Surrogate-model predictions

Calculations on CaH2(100) (Pnma) on top of Rb2SnCl6(100) (Fm-3m) with ML-predicted r2SCAN+rVV10 yield a work of separation W_sep of 0.25 J/m².
With ML-predicted r2SCAN+rVV10, we obtain for P63/mmc MnTe(0001) on P63/mmc MoTe2(0001) a work of separation W_sep of 0.23 J/m².
Calculations on B13C2(01-12) (R-3m) on top of In(101) (I4/mmm) with ML-predicted r2SCAN+rVV10 yield a work of separation W_sep of 2.23 J/m².
With ML-predicted r2SCAN+rVV10, we obtain for Fm-3m VH2(110) on P6/mmm YGa2(0001) a work of separation W_sep of 2.35 J/m².
Calculations on Mg(0001) (P63/mmc) on top of K2Te(111) (Fm-3m) with ML-predicted r2SCAN+rVV10 (remark: this method failed a lab check: work of separation) yield a work of separation W_sep of 0.23 J/m².
Calculations on Ni(111) deposited on PbF2(110) with ML-predicted r2SCAN+rVV10 (remark: this method failed a lab check: a work of adhesion's change between two substrates) yield a work of separation W_sep of 0.74 J/m².
With ML-predicted r2SCAN+rVV10, we obtain for Pd3Te2(010) (Cmcm) on top of YSi2(001) (I41/amd) a work of separation W_sep of 2.6 J/m².
Calculations on I4/mmm WSi2(001) on Pm-3n Nb3Au(100) with ML-predicted r2SCAN+rVV10 yield a work of separation W_sep of 4.25 J/m².
With ML-predicted r2SCAN+rVV10, we obtain for Fm-3m NdSe(100) on Pnma BaCl2(100) (remark: this method failed a lab check: work of separation) a work of separation W_sep of 0.59 J/m².
Calculations on I4/mmm Ba2ZrS4(001) on P42/mnm RuIn3(001) with ML-predicted r2SCAN+rVV10 yield a work of separation W_sep of 0.8 J/m².
Calculations on TiGe2(010) (Fddd) on top of Pd4Se(100) (P-421c) with ML-predicted r2SCAN+rVV10 yield a work of separation W_sep of 3.46 J/m².
With ML-predicted r2SCAN+rVV10, we obtain for R-3m Ti5Al2C3(0001) on Cmc21 Rb2S3(110) (remark: this method failed a lab check: work of separation) a work of separation W_sep of 1.95 J/m².
With ML-predicted r2SCAN+rVV10, we obtain for Pm-3m HoTl(110) on Im-3m W(111) a work of separation W_sep of 3.46 J/m².
With ML-predicted r2SCAN+rVV10, we obtain for InTe(110) (Fm-3m) on top of AgInSe2(101) (I-42d) (remark: this method failed a lab check: work of separation) a work of separation W_sep of 0.5 J/m².
Calculations on Ca(111) deposited on BeAl2O4(101) with ML-predicted r2SCAN+rVV10 (remark: this method failed a lab check: a work of adhesion's change between two substrates) yield a work of separation W_sep of 1.61 J/m².
With ML-predicted r2SCAN+rVV10, we obtain for Cu2SnTe3(121) (Imm2) on top of WSe2(0001) (P63/mmc) (remark: this method failed a lab check: work of separation) a work of separation W_sep of 0.26 J/m².
With ML-predicted r2SCAN+rVV10, we obtain for AuSn4(010) (Ccce) on top of FeP2(101) (Pnnm) (remark: this method failed a lab check: work of separation) a work of separation W_sep of 1.65 J/m².
With ML-predicted r2SCAN+rVV10, we obtain for Li(100) (Im-3m) on top of InI(010) (Cmcm) (remark: this method failed a lab check: work of separation) a work of separation W_sep of 0.63 J/m².
With ML-predicted r2SCAN+rVV10, we obtain for Cu2ZnGeSe4(001) (I-42m) on top of SrN2O6(100) (Pa-3) a work of separation W_sep of 0.34 J/m².
Calculations on Mo3B2(100) (P4/mbm) on top of NbN(100) (Fm-3m) with ML-predicted r2SCAN+rVV10 yield a work of separation W_sep of 4.6 J/m².
Calculations on CuPN2(100) (I-42d) on top of KCl(100) (Fm-3m) with ML-predicted r2SCAN+rVV10 yield a work of separation W_sep of 0.63 J/m².
Calculations on La2O3(110) (Ia-3) on top of InGaP2(100) (P-4m2) [zincblende (110)] with ML-predicted r2SCAN+rVV10 yield a work of separation W_sep of 1.43 J/m².
Calculations on Cr2AlC(0001) (P63/mmc) on top of TiW(100) (Fd-3m) [bcc (100)] with ML-predicted r2SCAN+rVV10 yield a work of separation W_sep of 4.68 J/m².
With ML-predicted r2SCAN+rVV10, we obtain for Ir3Ge7(100) (Im-3m) on top of KN3(001) (I4/mcm) (remark: this method failed a lab check: work of separation) a work of separation W_sep of 0.71 J/m².